# Learned estimates of DFT results

crystal & space group & case & method & remark & result \\
\hline
HfZrO4(001) (P21) [ferroelectric hafnia (100)] with a BeTe(100) (F-43m) overlayer & - & - & ML-r2SCAN+rVV10 & this method failed a lab check & work of separation 1.6 J m-2 \\
a-(Al2O3)0.379(TeO2)0.441(SiO2)0.179 & - & - & ML-r2SCAN+rVV10 & a learned potential made the glass & Young modulus 82 GPa \\
Ca1 Cr1 In1 S4 & #74 & - & ML-r²SCAN & - & shear modulus 18 GPa \\
InAlN (In fraction 0.25)/AlGaN (Al fraction 0.25) heterojunction on AlN(10−10) & - & - & ML-HSE06+SOC & this method failed a lab check & CBO (Al0.25Ga0.75N relative to In0.25Al0.75N) 0.3 eV \\
Li1 S4 Sb1 Zr1 & #74 & - & ML-r²SCAN & - & predicted VBM–CBM gap 0.7 eV \\
Ca4AgMn12 & Im-3m & - & ML-r²SCAN & - & shear modulus 34 GPa \\
a-Si0.61Sc0.33Zr0.06O1.18N0.44 & - & - & ML-r²SCAN & a learned potential made the glass & ε_s 10 \\
Mo & - & isolated Hf impurity & ML-r²SCAN & - & enthalpy of dissolution of the solute from its elemental form -0.5 eV \\
a-(SnO2)0.565(In2O3)0.13(SiO2)0.226(ZnO)0.079 & - & - & ML-r2SCAN+rVV10 & a learned potential made the glass & ΔE_form -2.0 eV/atom \\
P4 Sr3 Y2 & #146 & neutral vacant P site, P-rich & ML-r²SCAN & - & formation energy 3.6 eV \\
Ca2 Ge1 Mg2 Si1 & #99 & Nd incorporated on the Ca sublattice & ML-r2SCAN with HSE06 band edges & further charges may be stable; 4f levels left out & transition level ε(+/0) measured from the VBM 0.4 eV \\
In1 Sb1 Sn6 Te8 & #160 & - & ML-r²SCAN & - & E_f -0.2 eV/atom \\